Neural-network predictions.

With ML-r²SCAN+rVV10, we obtain for glassy Si–B–Al–O–N (27.9 at.% Si, 8.1 at.% B, 2.7 at.% Al, 39.8 at.% O and 21.4 at.% N) (remark: a learned potential made the glass) a formation energy of -2.15 eV/atom.
With ML-r²SCAN+rVV10, we obtain for amorphous Al13Se87 (remark: a learned potential made the glass) a formation energy of -0.16 eV/atom.
With ML-r²SCAN+rVV10, we obtain for amorphous Al35Hf36Zr29 oxide (remark: a learned potential made the glass) a formation energy of -3.54 eV/atom.
With ML-r²SCAN+rVV10, we obtain for glassy GeAsTe (atomic ratio Ge:As:Te = 19:23:58) (remark: a learned potential made the glass) a formation energy of 0.08 eV/atom.
With ML-r²SCAN+rVV10, we obtain for glassy Ge–Si–Ti–O (26 at.% Ge, 5.3 at.% Si, 2 at.% Ti and 66.7 at.% O) (remark: a learned potential made the glass) a formation energy of -2.00 eV/atom.
With ML-r²SCAN+rVV10, we obtain for glassy AgTaGaTe (atomic ratio Ag:Ta:Ga:Te = 38:27:17:18) (remark: a learned potential made the glass) a formation energy of 0.07 eV/atom.
Calculations on glassy In–Si–Hf–O (24.7 at.% In, 9.7 at.% Si, 3 at.% Hf and 62.5 at.% O) with ML-r²SCAN+rVV10 (remark: a learned potential made the glass) yield a formation energy of -2.29 eV/atom.
Calculations on glassy SiSeS (atomic ratio Si:Se:S = 27:68:5) with ML-r²SCAN+rVV10 (remark: a learned potential made the glass) yield a formation energy of -0.33 eV/atom.
Calculations on amorphous Te45Ge32S23 with ML-r²SCAN+rVV10 (remark: a learned potential made the glass) yield a formation energy of -0.04 eV/atom.
Calculations on glassy Si–Hf–Ga–Nb–O (20.1 at.% Si, 8.4 at.% Hf, 3 at.% Ga, 2 at.% Nb and 66.5 at.% O) with ML-r²SCAN+rVV10 (remark: a learned potential made the glass) yield a formation energy of -3.05 eV/atom.
With ML-r²SCAN+rVV10, we obtain for glassy In–Zn–Sn–O (24.9 at.% In, 10.2 at.% Zn, 5.7 at.% Sn and 59.1 at.% O) (remark: a learned potential made the glass) a formation energy of -1.72 eV/atom.
With ML-r²SCAN+rVV10, we obtain for amorphous In77Ta17Ga6 oxide (remark: a learned potential made the glass) a formation energy of -2.08 eV/atom.
Calculations on glassy Al–B–O (36.8 at.% Al, 3.2 at.% B and 60 at.% O) with ML-r²SCAN+rVV10 (remark: a learned potential made the glass) yield a formation energy of -3.16 eV/atom.
With ML-r²SCAN+rVV10, we obtain for amorphous Hf84Ta16 oxide (remark: a learned potential made the glass) a formation energy of -3.62 eV/atom.
With ML-r²SCAN+rVV10, we obtain for amorphous Zr38Sc34Ti28 oxide (remark: a learned potential made the glass) a formation energy of -3.62 eV/atom.
Calculations on glassy C:H (44 at.% C and 56 at.% H, 1.914 g/cc) with ML-r²SCAN+rVV10 (remark: a learned potential made the glass) yield a formation energy of 0.05 eV/atom.
Calculations on glassy B–Nb–Ca–O (15.3 at.% B, 13.1 at.% Nb, 8 at.% Ca and 63.6 at.% O) with ML-r²SCAN+rVV10 (remark: a learned potential made the glass) yield a formation energy of -2.84 eV/atom.
With ML-DFT-r2SCAN, we obtain for melt-quenched amorphous WAl (atomic ratio W:Al = 83:17) (remark: a learned potential made the glass) a formation energy of 0.32 eV/atom.
Calculations on amorphous Ta80Hf15Ti5 oxide with ML-r²SCAN+rVV10 (remark: a learned potential made the glass) yield a formation energy of -3.13 eV/atom.
With ML-r²SCAN+rVV10, we obtain for glassy Ga–Si–Nb–O (18.6 at.% Ga, 13.6 at.% Si, 3.6 at.% Nb and 64.2 at.% O) (remark: a learned potential made the glass) a formation energy of -2.45 eV/atom.
With ML-r²SCAN+rVV10, we obtain for glassy GaGeSbSe (atomic ratio Ga:Ge:Sb:Se = 24:28:29:19) (remark: a learned potential made the glass) a formation energy of -0.07 eV/atom.
With ML-r²SCAN+rVV10, we obtain for glassy Sn–Al–Zr–Zn–O (18.4 at.% Sn, 13.4 at.% Al, 2.5 at.% Zr, 1.8 at.% Zn and 63.8 at.% O) (remark: a learned potential made the glass) a formation energy of -2.36 eV/atom.
With ML-DFT-r2SCAN, we obtain for amorphous Mg36C31Zr20Al13 (remark: a learned potential made the glass) a formation energy of -0.15 eV/atom.
Calculations on glassy Si–Bi–B–O (30.8 at.% Si, 1.7 at.% Bi, 1.4 at.% B and 66.2 at.% O) with ML-r²SCAN+rVV10 (remark: a learned potential made the glass) yield a formation energy of -2.90 eV/atom.
With ML-DFT-r2SCAN, we obtain for melt-quenched amorphous TiSiB (atomic ratio Ti:Si:B = 87:6:7) (remark: a learned potential made the glass) a formation energy of -0.08 eV/atom.
With ML-r²SCAN+rVV10, we obtain for glassy SiC2.333 (1.996 g/cc) (remark: a learned potential made the glass) a formation energy of 0.57 eV/atom.
Calculations on amorphous Si76Zn15Pb9 oxide with ML-r²SCAN+rVV10 (remark: a learned potential made the glass) yield a formation energy of -2.72 eV/atom.
With ML-r²SCAN+rVV10, we obtain for amorphous Ge55Se34Te11 (remark: a learned potential made the glass) a formation energy of -0.03 eV/atom.
Calculations on glassy SnAlPSe (atomic ratio Sn:Al:P:Se = 27:4:29:40) with ML-r²SCAN+rVV10 (remark: a learned potential made the glass) yield a formation energy of -0.23 eV/atom.
Calculations on glassy B–Al–Na–O (24.2 at.% B, 10.8 at.% Al, 8.2 at.% Na and 56.7 at.% O) with ML-r²SCAN+rVV10 (remark: a learned potential made the glass) yield a formation energy of -2.69 eV/atom.
With ML-DFT-r2SCAN, we obtain for amorphous Ca80Zr11W9 (remark: a learned potential made the glass) a formation energy of 0.20 eV/atom.
With ML-r²SCAN+rVV10, we obtain for glassy Hf–Ba–Sr–O (20.9 at.% Hf, 12.3 at.% Ba, 6.3 at.% Sr and 60.5 at.% O) (remark: a learned potential made the glass) a formation energy of -3.52 eV/atom.